crystal & space group & theory & max. energy harvesting FoM [GPa] \\
\hline
Ca2Mg2GeSi & P4mm & ML-DFT (r2SCAN) & 0.0 \\
cubic MgMnCr4S8 & No. 216 & ML-r²SCAN and HSE06 & 0.1 \\
SrMg2BiSb & P3m1 & ML-DFT (r2SCAN) & 0.0 \\
rhombohedral LaMoN3 & No. 161 & ML-DFT (r2SCAN) & 51.4 \\
tetragonal Pb2SnGeS4 & No. 121 & ML-DFT (r2SCAN) & 3.4 \\
MgCdSe2 & P3m1 & ML-DFT (r2SCAN) & 1.7 \\
rhombohedral Cd3SiO5 & No. 160 & ML-DFT (r2SCAN) & 9.8 \\
GaB11N6O9 & Pc & ML-DFT (r2SCAN) & 1.2 \\
trigonal Mg2SeTe & No. 156 & ML-DFT (r2SCAN) & 1.7 \\
orthorhombic Mg4Zn3In4Si2Se13 & No. 31 & ML-DFT (r2SCAN) & 0.9 \\
rhombohedral MgMnP2O7 & No. 155 & ML-r²SCAN+U and HSE06 & 1.4 \\
monoclinic MgSnAsN & No. 9 & ML-r²SCAN+rVV10 and r²SCAN & 1.6 \\